Surrogate-model predictions for materials that may not exist (not calculations)

Within an ML model of the study of a defect (r2SCAN, against HSE06's band edges), interstitial S in BeGeAs2 (P41212) (remark: further charges may be stable) is found to have a defect formation energy at mid-gap under the most favorable growth conditions of 2.97 eV.

Interstitial Ni in InAlN2 (Pmc21) was studied in an ML model of the study of a defect (r2SCAN, against HSE06's band edges) (remark: further charges may be stable), where its defect formation energy at mid-gap under the most favorable growth conditions equals 3.34 eV.

S on As's site in ZnAs (Pbca) (in the growth that favours it most) was studied in ML-r2SCAN with HSE06 band edges (remark: further charges may be stable), where its formation energy with the Fermi level at midgap equals 1.59 eV.

Within ML-r2SCAN with HSE06 band edges, the point defect Tm_Na in sodium metatantalate (NaTaO3) (R3c) (in the growth limit that most favours this defect) (remark: further charges may be stable) is found to have a formation energy with the Fermi level at midgap of -2.36 eV.

The point defect P_S in Mg3HgS4 (P-43m) was studied in an ML model of the study of a defect (r2SCAN, against HSE06's band edges) (remark: further charges may be stable), where its defect formation energy at mid-gap under the most favorable growth conditions equals 2.75 eV.

The point defect Ni_In in ZrAuIn (F-43m) (in the growth limit that most favours this defect) was studied in ML-r2SCAN with HSE06 band edges (remark: further charges may be stable), where its formation energy with the Fermi level at midgap equals 2.76 eV.

The point defect H_i in Sr3LaZr4AsO11 (P21) was studied in an ML model of the study of a defect (r2SCAN, against HSE06's band edges) (remark: further charges may be stable), where its defect formation energy at mid-gap under the most favorable growth conditions equals 1.05 eV.

Li on Mn's site in BaMn3S4 (Ama2) (in the growth that favours it most) was studied in ML-r2SCAN+rVV10 with HSE06 band edges (remark: further charges may be stable), where its formation energy with the Fermi level at midgap equals 0.03 eV.

The point defect Ge_Te in SbSiTe3 (R-3) (in the growth limit that most favours this defect) was studied in ML-r2SCAN+rVV10 with HSE06 band edges (remark: further charges may be stable), where its formation energy with the Fermi level at midgap equals 0.92 eV.

Within ML-r2SCAN with HSE06 band edges, the point defect Mo_Zn in ZnGeAsP (Cc) (in the growth limit that most favours this defect) (remark: further charges may be stable) is found to have a formation energy with the Fermi level at midgap of 2.80 eV.

Within an ML model of the study of a defect (r2SCAN, against HSE06's band edges), interstitial Pb in Hf3Ta6TiPb4O27 (I4mm) (remark: further charges may be stable) is found to have a defect formation energy at mid-gap under the most favorable growth conditions of 1.06 eV.

Within an ML model of the study of a defect (r2SCAN, against HSE06's band edges, with one trapped carrier's self-interaction removed), the point defect Li_i in Zr3SiO8 (I-42m) (remark: further charges may be stable) is found to have a defect formation energy at mid-gap under the most favorable growth conditions of 0.22 eV.

Within ML-r2SCAN with HSE06 band edges, O on N's site in MgB9N (R-3m) (in the growth that favours it most) (remark: further charges may be stable) is found to have a formation energy with the Fermi level at midgap of 0.21 eV.

The point defect Se_Sb in rhodium diantimonide (RhSb2) (P21/c) (in the growth limit that most favours this defect) was studied in ML-r2SCAN with HSE06 band edges (remark: further charges may be stable), where its formation energy with the Fermi level at midgap equals 0.41 eV.

The point defect Ga_S in zinc monosulfide (ZnS) (F-43m) (in the growth limit that most favours this defect) was studied in ML-r2SCAN with HSE06 band edges (remark: further charges may be stable), where its formation energy with the Fermi level at midgap equals 3.00 eV.

The point defect Cd_Ag in AgMg2InSe4 (I-42m) (in the growth limit that most favours this defect) was studied in ML-r2SCAN+rVV10 with HSE06 band edges (remark: further charges may be stable), where its formation energy with the Fermi level at midgap equals 0.04 eV.